| Formula | Symmetry | System | Method | Result |
|---|---|---|---|---|
| KMgBi2B2Sb | Cmce | (010) surface | ML-RPBE | adsorption energy of H by RPBE 0.73 eV |
| AsBa4OP | Cmcm | - | ML-HSE06 | estimated band gap 1.25 eV |